Machine-learning estimates, not calculations

We ran surrogate r²SCAN+rVV10 on I4/mmm La2BiO2(103) on Cmm2 V2MoO8(010) (remark: this method failed a lab check: work of separation) and found that its W_sep is 1.94 J m-2.
When monoclinic Pb₂O₃ (100) with a cubic KBr (110) overlayer is calculated with surrogate r²SCAN+rVV10, the W_sep is 0.38 J m-2.
When orthorhombic Cu₂SnTe₃ (010) with an α-Th (110) overlayer is calculated with surrogate r²SCAN+rVV10, the W_sep is 2.57 J m-2.
When L12 HfIr₃ (100) with a CsCl-type ThTe (110) overlayer is calculated with surrogate r²SCAN+rVV10, the W_sep is 4.14 J m-2.
We ran surrogate r²SCAN+rVV10 on fcc Cu (110) with an orthorhombic PtSi (101) overlayer and found that its W_sep is 2.87 J m-2.
We ran surrogate r²SCAN+rVV10 on orthorhombic CaCl₂ (100) with an α-W (100) overlayer (remark: this method failed a lab check: work of separation) and found that its W_sep is 0.78 J m-2.
When α-W (110) with an A15 Nb₃Te (111) overlayer is calculated with surrogate r²SCAN+rVV10, the W_sep is 4.25 J m-2.
We ran surrogate r²SCAN+rVV10 on cubic BAs (111)B with a cubic V₃Sb (111) overlayer (remark: this method failed a lab check: work of separation) and found that its W_sep is 3.64 J m-2.
When cubic AlSb (100) with an AlB2-type YSi₂ (101̄0) overlayer is calculated with surrogate r²SCAN+rVV10 (remark: this method failed a lab check: work of separation), the W_sep is 1.05 J m-2.
When cubic ZnS (111)A with a cubic Ir (110) overlayer is calculated with surrogate r²SCAN+rVV10 (remark: this method failed a lab check: work of separation), the W_sep is 1.98 J m-2.
We ran surrogate r²SCAN+rVV10 on the interface between Pd (111) and OsB₂ (210) (ruthenium diboride structure) (remark: this method has passed no lab check, and failed one on pairs that react) and found that its W_sep is 3.7 J m-2.
We ran surrogate r²SCAN+rVV10 on tetragonal SrMoO₄ (001) with a bcc Li (100) overlayer (remark: this method failed a lab check: work of separation) and found that its W_sep is 0.93 J m-2.
When trigonal GeO₂ (101̄1) with a L10 NbIr (101) overlayer is calculated with surrogate r²SCAN+rVV10 (remark: this method failed a lab check: work of separation), the W_sep is 2.67 J m-2.
We ran surrogate r²SCAN+rVV10 on Ir(111) on Ti-ended Ti3AlC2(0001) (312 MAX structure) (remark: this method has passed no lab check, and failed one on pairs that react) and found that its W_sep is 6.04 J m-2.
We ran surrogate r²SCAN+rVV10 on hexagonal Sc₅Si₃ (0001) with a bcc Mo (110) overlayer and found that its W_sep is 3.86 J m-2.
We ran surrogate r²SCAN+rVV10 on cubic GaP (100) with a cubic Ge (100) overlayer and found that its W_sep is 1.63 J m-2.
When zinc-blende BeTe (110) with a rock-salt KH (110) overlayer is calculated with surrogate r²SCAN+rVV10, the W_sep is 1.13 J m-2.
When Cu(111) on Li3PO4(110) (lithiophosphate structure) is calculated with surrogate r²SCAN+rVV10 (remark: this method failed a lab check: a work of adhesion's change between two substrates), the W_sep is 0.55 J m-2.
We ran surrogate r²SCAN+rVV10 on the interface between Au (001) and MgAl₂O₄ (001) (spinel structure) (remark: this method failed a lab check: a work of adhesion's change between two substrates) and found that its W_sep is 0.73 J m-2.
We ran surrogate r²SCAN+rVV10 on hexagonal Ho (101̄1) with a hexagonal NbSi₂ (0001) overlayer and found that its W_sep is 3.12 J m-2.
We ran surrogate r²SCAN+rVV10 on β-YSF (0001) with an orthorhombic Pd₇Se₄ (010) overlayer (remark: this method failed a lab check: work of separation) and found that its W_sep is 0.48 J m-2.
When rock-salt LiF (100) with an orthorhombic FeB (001) overlayer is calculated with surrogate r²SCAN+rVV10 (remark: this method failed a lab check: work of separation), the W_sep is 0.62 J m-2.
We ran surrogate r²SCAN+rVV10 on rhombohedral SrNiF₆ (112̄0) with a monoclinic Ga₂O₃ (100) overlayer and found that its W_sep is 0.41 J m-2.
We ran surrogate r²SCAN+rVV10 on trigonal CuScS₂ (112̄0) with a tetragonal SrGa₄ (112) overlayer (remark: this method failed a lab check: work of separation) and found that its W_sep is 1.05 J m-2.
We ran surrogate r²SCAN+rVV10 on tetragonal SrWO₄ (112) with a cubic Mo₃Ga (110) overlayer (remark: this method failed a lab check: work of separation) and found that its W_sep is 1.47 J m-2.
We ran surrogate r²SCAN+rVV10 on tetragonal PrOCl (001) with a cubic NdSe (100) overlayer (remark: this method failed a lab check: work of separation) and found that its W_sep is 0.79 J m-2.
We ran surrogate r²SCAN+rVV10 on rhombohedral NaHF₂ (112̄0) with a monoclinic CoGe (100) overlayer (remark: this method failed a lab check: work of separation) and found that its W_sep is 0.44 J m-2.
We ran surrogate r²SCAN+rVV10 on orthorhombic PtSi (101) with a tetragonal V₃B₂ (110) overlayer and found that its W_sep is 4.51 J m-2.
When cubic SrMg (110) with a hexagonal Co (0001) overlayer is calculated with surrogate r²SCAN+rVV10, the W_sep is 2.34 J m-2.
When the interface between Sc (0001) and SrO (001) (rock salt structure) is calculated with surrogate r²SCAN+rVV10 (remark: this method failed a lab check: a work of adhesion's change between two substrates), the W_sep is 1.23 J m-2.
When trigonal TiSe₂ (0001) with a tetragonal BaNb₄O₆ (001) overlayer is calculated with surrogate r²SCAN+rVV10, the W_sep is 1.03 J m-2.
When rhombohedral GeTe (112̄0) with a rutile RuO₂ (101) overlayer is calculated with surrogate r²SCAN+rVV10 (remark: this method failed a lab check: work of separation), the W_sep is 0.98 J m-2.